According to ML-r²SCAN+rVV10, AgNpCl5 in P2/m, monoclinic has a separation between the lowest conduction band and the next one of the same spin of 0.02 eV. At the ML-r²SCAN level, CsLiMgH4 in Cm, monoclinic shows an electron density-of-states effective mass of 1.09 m0. At the ML-r²SCAN level, Co2Al4O9 in P-3 (at 300 K) shows a median lifetime of heat-carrying phonons of 15.0 ps. At the ML-r²SCAN level, Y4AsN3 in Cmmm, orthorhombic shows a reflectivity (633 nm) of 28.7 %. At the ML-r²SCAN level, Zn10InSi2Sb2Pd21 in R3m, rhombohedral shows a Poisson coefficient of 0.386. According to ML-r²SCAN+rVV10, Sr2MgSbAs in Cmc21 has a cohesive energy including spin-orbit coupling of 3.51 eV/atom. At the ML-r²SCAN+rVV10 level, Cs36TlBr39 in Pmm2, orthorhombic shows an energy offset between the first and second valence bands of 0.014 eV. According to ML-r²SCAN+rVV10, Sr2AlAg5Sn3Se12 in I-4 (at 300 K) has a volumetric specific heat at constant volume of 1.45 MJ/(m³ K).